compound	space group	theory	average phonon frequency [cm⁻¹]
BaRa2Bi3As3O15	No. 1	ML-DFT (r2SCAN)	318
PbSc4Hf2O12	P-1	ML-DFT (r2SCAN)	352
GdCuO3	No. 167	ML-DFT (r2SCAN)	315
HfRuCoIn	No. 12	ML-DFT (r2SCAN)	157
K2Sc3AsSe5S2	No. 45	ML-r2SCAN+rVV10	159
YNb4SeS4	No. 119	ML-r2SCAN+rVV10	221
Sr2Mg2GeSi	No. 99	ML-DFT (r2SCAN)	164
Ra3PbF8	R-3c	ML-DFT (r2SCAN)	163
Y4RhO7	C2/m	ML-DFT (r2SCAN)	315
BaMg2Sc4Ge3O12	No. 166	ML-DFT (r2SCAN)	341
calcium thiogallate	No. 66	ML-DFT (r2SCAN)	215
Rh3Bi8	No. 148	ML-DFT (r2SCAN)	96
Rb2AuCl	No. 127	ML-r2SCAN+rVV10	80
AgPdNbO4	No. 9	ML-DFT (r2SCAN)	316
LiCr3Rh2O8	No. 1	ML-r2SCAN+U	409
LiMgAs	No. 129	ML-DFT (r2SCAN)	220
Ti3Be4Si4	No. 71	ML-DFT (r2SCAN)	369
ZnAlPS	No. 29	ML-DFT (r2SCAN)	261
Y4Lu6Se6S9	No. 143	ML-r2SCAN+rVV10	169
calcium orthostannate	No. 227	ML-DFT (r2SCAN)	331
PdCoGe	P-62m	ML-DFT (r2SCAN)	160
Zn4TeOS2	No. 121	ML-r2SCAN+rVV10	206
Na2Ge3O7	No. 11	ML-DFT (r2SCAN)	389
CaTi4O9	No. 17	ML-DFT (r2SCAN)	384